Estimates, from a fitted model

For each compound: ML-estimated longitudinal sound velocity [m/s]; ML-estimated Debye temperature [kelvin]; ML-estimated bulk modulus [GPa]
Y5Si1.9Sb1.1: 5153, 308, 71
Ni₂Ti₅: 5902, 382, 135
Sr2GaGeN0.97S0.03: 4500, 295, 56
Ce₀.₅₆Eu₀.₄₄O₁.₉₂₅: 5918, 417, 188
ZnMg₂N₂: 7175, 549, 108
ZnH₄WO₆ [C2/c]: 4100, 314, 42.5
Li0.25Rb0.75Cl: 3200, 188, 18.2
ZnSiSb₂: 4500, 280, 59